# Predictions of a model fitted to DFT (not calculations)

With ML-HSE06+SOC, we obtain for the interface of Si1−xGex (x = 0.21875) with Si0.25Ge0.6875Sn0.0625 on GaAs(001) (remark: this method failed a lab check) a valence band offset (Si0.78125Ge0.21875 relative to Si0.25Ge0.6875Sn0.0625) of -0.40 eV. With ML-r2SCAN, we obtain for a dilute Al solute in Pd in Fm-3m an impurity solution energy relative to its pure element of -2.68 eV. Calculations on amorphous Co54Ti41B5 oxide with ML-r2SCAN+rVV10 (remark: a learned potential made the glass) yield a density ρ of 4.58 g/cm³. With ML-r2SCAN, we obtain for Dy2Cd3Hg3Te4S5 in I2_12_12_1, orthorhombic a r2SCAN electronic dielectric constant of 7.99.